Predictions of a model fitted to DFT for real and hypothetical materials (not simulated directly)

We ran ML-r2SCAN on CuAu2Zr3 (Cmmm) and found that its plasma frequency is 4.49 eV.